Approximate values from a learned model (not calculations)

Formula; Space group; System; Theory; Surface energy [J/m²]
LiCdZnS3; P-3m1; (10-12) surface; ML-r²SCAN+rVV10; 0.41